Estimated by a model fitted to DFT

ML-estimated r²SCAN+rVV10 gives P6/mmm ScB2 (10-11)/P63/mmc Ru (0001) a work of separation (WoS) of 4.08 J/m2.
ML-estimated r²SCAN+rVV10 predicts that Pm-3m Ti3AlC (100)/P21/c Ag2SiS3 (001) (remark: this method failed a lab check: work of separation) has a work of separation (WoS) of 1.8 J/m2.
ML-estimated r²SCAN+rVV10 gives the HfO2 (001) (baddeleyite type)–Ca (111) interface (remark: this method failed a lab check: a work of adhesion's change between two substrates) an interfacial cleavage energy of 1.75 J/m2.
ML-estimated r²SCAN+rVV10 predicts that the Ta-ended ε-Fe2N-type Ta2N (10−11)–Re (0001) interface (remark: this method has passed no lab check, and failed one on pairs that react) has an interfacial cleavage energy of 4.98 J/m2.
ML-estimated r²SCAN+rVV10 gives P42/mnm TiO2 (100)/Fm-3m Xe (100) a work of separation (WoS) of 0.15 J/m2.
ML-estimated r²SCAN+rVV10 gives Cmcm NbB(001) on Fm-3m DyH2(111) a work of separation (WoS) of 2.51 J/m2.
ML-estimated r²SCAN+rVV10 predicts that P4/n SrBr2 (100)/Fm-3m Tl2PtCl6 (111) has a work of separation (WoS) of 0.42 J/m2.
ML-estimated r²SCAN+rVV10 gives P63mc PbI2 (0001) [4H polytype]/F-43m InSb (111)A a work of separation (WoS) of 0.26 J/m2.
ML-estimated r²SCAN+rVV10 predicts that Pa-3 PdAs2 (100)/Pm-3m SrZrO3 (100) (remark: this method failed a lab check: work of separation) has a work of separation (WoS) of 0.93 J/m2.
ML-estimated r²SCAN+rVV10 predicts that P63/mmc Ta2AlC (0001)/R-3m Sr3P2O8 (01-12) (remark: this method failed a lab check: work of separation) has a work of separation (WoS) of 1.15 J/m2.
ML-estimated r²SCAN+rVV10 predicts that R-3m LiPb (11-20)/P4mm PbTiO3 (100) (remark: this method failed a lab check: work of separation) has a work of separation (WoS) of 1.33 J/m2.
ML-estimated r²SCAN+rVV10 gives the Ti-ended 211 MAX-type Ti2SC (0001)–Y (0001) interface (remark: this method has passed no lab check, and failed one on pairs that react) an interfacial cleavage energy of 2.91 J/m2.
ML-estimated r²SCAN+rVV10 gives P6/mmm YGa2 (10-11)/Im-3m Nb (111) a work of separation (WoS) of 3.06 J/m2.
ML-estimated r²SCAN+rVV10 predicts that P4/mmm TiAlN2(110) [rock salt (100)] on Fm-3m ThGe(100) has a work of separation (WoS) of 1.75 J/m2.
ML-estimated r²SCAN+rVV10 gives Fm-3m Co2FeAl (110)/P63/mmc Nb2AlC (0001) a work of separation (WoS) of 5.04 J/m2.
ML-estimated r²SCAN+rVV10 predicts that Pmmn Ag3Sn (100)/Im-3m Mo (100) has a work of separation (WoS) of 3.24 J/m2.
ML-estimated r²SCAN+rVV10 gives Fm-3m TaN (100)/Fd-3m LaMg2 (111) a work of separation (WoS) of 2.15 J/m2.
ML-estimated r²SCAN+rVV10 gives NiAl(110) on Y2O3(110) (bixbyite structure) (remark: this method failed a lab check: a work of adhesion's change between two substrates) an interfacial cleavage energy of 1.29 J/m2.
ML-estimated r²SCAN+rVV10 predicts that Pm-3m CoGa (111)/Fm-3m MgO (100) (remark: this method failed a lab check: work of separation) has a work of separation (WoS) of 0.94 J/m2.
ML-estimated r²SCAN+rVV10 predicts that P63/mmc Tm(10-11) on Fm-3m Rh2P(111) has a work of separation (WoS) of 3.97 J/m2.
ML-estimated r²SCAN+rVV10 predicts that Fddd TiSi2 (111)/P21/c Ag2SiS3 (001) (remark: this method failed a lab check: work of separation) has a work of separation (WoS) of 0.72 J/m2.
ML-estimated r²SCAN+rVV10 gives Fd-3m Fe3O4(110) on Pm-3m LaSn3(110) a work of separation (WoS) of 1.44 J/m2.
ML-estimated r²SCAN+rVV10 predicts that P63/mmc Er (0001)/Pn-3m SiC2N4 (111) (remark: this method failed a lab check: work of separation) has a work of separation (WoS) of 2.26 J/m2.
ML-estimated r²SCAN+rVV10 predicts that the aluminium diboride-type YB2 (10−11)–Tl (0001) interface (remark: this method has passed no lab check, and failed one on pairs that react) has an interfacial cleavage energy of 1.47 J/m2.
ML-estimated r²SCAN+rVV10 gives Pnma Ba3GeO (010)/R-3c PrAlO3 (01-12) a work of separation (WoS) of 2.27 J/m2.
ML-estimated r²SCAN+rVV10 gives P-3m1 TiTe2 (0001)/P6/mmm TaB2 (0001) a work of separation (WoS) of 1.66 J/m2.
ML-estimated r²SCAN+rVV10 predicts that P4/mmm BaNb4O6 (001)/P-3m1 CaZn2As2 (0001) (remark: this method failed a lab check: work of separation) has a work of separation (WoS) of 0.79 J/m2.
ML-estimated r²SCAN+rVV10 gives Fd-3m SrPd2 (111)/P63mc GaN (0001)A (remark: this method failed a lab check: work of separation) a work of separation (WoS) of 2.61 J/m2.
ML-estimated r²SCAN+rVV10 gives the bismite-type Bi2O3 (−101)–Ag (111) interface (remark: this method failed a lab check: a work of adhesion's change between two substrates) an interfacial cleavage energy of 0.76 J/m2.
ML-estimated r²SCAN+rVV10 gives Pm-3m YAg(111) on P-3m1 HfTe2(0001) a work of separation (WoS) of 1.36 J/m2.
ML-estimated r²SCAN+rVV10 gives P4/nmm PbClF (001)/P21/c LaVO4 (010) a work of separation (WoS) of 0.46 J/m2.
ML-estimated r²SCAN+rVV10 predicts that Ibam SiSe2 (010)/I-43m Li3NbO4 (100) has a work of separation (WoS) of 0.27 J/m2.